# Output of a DFT surrogate for real and hypothetical materials

- NiMnTe4O10 (P42/nbc), (110) surface: ML-r2SCAN+U ionization potential (IP) 5.57 eV
- (110)-oriented NaAlTiO4 surface (F-43m, No. 216): ML-r²SCAN ionization potential (IP) 6.61 eV
- (100)-oriented PtTcP8F24 surface (Cmm2, No. 35): ML-r2SCAN+rVV10 ionization potential (IP) 6.37 eV
- (10-10)-oriented MnBe2P2 surface (P-3m1, No. 164): ML-r²SCAN ionization potential (IP) 4.65 eV
- (10-11)-oriented Y2O2Se surface (P-3m1, No. 164): ML-r2SCAN+rVV10 ionization potential (IP) 5.00 eV
- RbSrGa2CoS2O2 (Cm), (13-3) surface: ML-r²SCAN ionization potential (IP) 3.81 eV
- (310)-oriented LiPrSi2O6 surface (C2/c, No. 15): ML-r²SCAN (remark: 4f levels left out) ionization potential (IP) 6.68 eV
- LaYAl2O6 (Imm2), (110) surface: ML-r²SCAN ionization potential (IP) 6.39 eV